Machine-learning estimates, not calculations

surrogate r²SCAN+rVV10 gives a film of fcc Cu (110) on rock-salt LuN (100) (remark: this method failed a lab check: work of separation) a W_sep of 1.66 J m⁻². surrogate r²SCAN+rVV10 gives a film of hexagonal NbN (101̄0) on bcc V (110) a W_sep of 4.98 J m⁻². surrogate r²SCAN+rVV10 predicts that a film of fcc Co (111) on tetragonal FeNi (100) has a W_sep of 4.63 J m⁻². surrogate r²SCAN+rVV10 gives a film of cubic Sr₃SnO (110) on anti-PbCl2-type Cs₂S (100) (remark: this method failed a lab check: work of separation) a W_sep of 0.53 J m⁻². surrogate r²SCAN+rVV10 predicts that Pm-3m LaMg(111) on P63/mmc V2GaC(0001) has a W_sep of 2.82 J m⁻². surrogate r²SCAN+rVV10 predicts that a film of orthorhombic HfTe₅ (010) on α-Mg₃Sb₂ (0001) (remark: this method failed a lab check: work of separation) has a W_sep of 0.4 J m⁻². surrogate r²SCAN+rVV10 gives the BaF₂ (110)/Cd (0001) interface (remark: this method failed a lab check: a work of adhesion's change between two substrates) a W_sep of 0.38 J m⁻². surrogate r²SCAN+rVV10 predicts that a film of tetragonal AgAlS₂ (101) on antifluorite Li₂O (111) has a W_sep of 0.42 J m⁻². surrogate r²SCAN+rVV10 predicts that a film of hexagonal Ti₂GaC (0001) on cubic YIr₂ (111) has a W_sep of 4.14 J m⁻². surrogate r²SCAN+rVV10 gives Fm-3m Co(110) on P63mc CdBr2(0001) (remark: this method failed a lab check: work of separation) a W_sep of 0.54 J m⁻². surrogate r²SCAN+rVV10 predicts that a film of rock-salt ThP (100) on tetragonal Ti₅Si₄ (001) has a W_sep of 2.01 J m⁻². surrogate r²SCAN+rVV10 gives the LiF (110)/Pt₃Sn (111) interface (remark: this method failed a lab check: a work of adhesion's change between two substrates) a W_sep of 0.59 J m⁻². surrogate r²SCAN+rVV10 predicts that a film of cubic Ar (100) on trigonal Sm₂O₂S (0001) has a W_sep of 0.15 J m⁻². surrogate r²SCAN+rVV10 predicts that a film of cubic YPd₃ (110) on tetragonal PbTiO₃ (100) (remark: this method failed a lab check: work of separation) has a W_sep of 1.99 J m⁻². surrogate r²SCAN+rVV10 predicts that a film of hexagonal Nb₂GaC (0001) on tetragonal Co₂B (110) has a W_sep of 5.24 J m⁻². surrogate r²SCAN+rVV10 predicts that P63/mmc Ti2AlN(0001) on P42/nmc HfO2(001) (remark: this method failed a lab check: work of separation) has a W_sep of 2.91 J m⁻². surrogate r²SCAN+rVV10 predicts that a film of B2 ErMg (100) on orthorhombic InS (100) (remark: this method failed a lab check: work of separation) has a W_sep of 3.17 J m⁻². surrogate r²SCAN+rVV10 predicts that a film of orthorhombic Pd₂B (110) on hexagonal Nb₂AlC (0001) has a W_sep of 3.9 J m⁻². surrogate r²SCAN+rVV10 predicts that Cmcm NiB(010) on P63/mmc Ru(10-10) has a W_sep of 4.26 J m⁻². surrogate r²SCAN+rVV10 predicts that a film of fcc Au (100) on C15 MgCu₂ (111) has a W_sep of 3.02 J m⁻². surrogate r²SCAN+rVV10 gives a film of tetragonal Hf₂Si (211) on fcc Rh (100) a W_sep of 5.83 J m⁻². surrogate r²SCAN+rVV10 predicts that a film of α2-Ti₃Al (101̄0) on cubic Rb₂S (111) (remark: this method failed a lab check: work of separation) has a W_sep of 1.06 J m⁻². surrogate r²SCAN+rVV10 gives a film of antiperovskite Sr₃BiN (110) on orthorhombic ThS₂ (100) a W_sep of 0.97 J m⁻². surrogate r²SCAN+rVV10 predicts that a film of hexagonal Sr (0001) on β-Ba₂TiO₄ (001) (remark: this method failed a lab check: work of separation) has a W_sep of 0.75 J m⁻².